Surrogate-model predictions

rutile SnO2 in P42/mnm, Mg on Sn's site next to Zn on Sn's site / ML-HSE06 / binding energy (positive if they attract) (Fermi level at the valence band's top): 0.89 eV
4H-SiC in #186, complex of an In substitutional on C and the H interstitial / ML-HSE06 / binding energy (positive if they attract) (In_C(-1) + H_i(-1) → In_C–H_i(-2)): -0.29 eV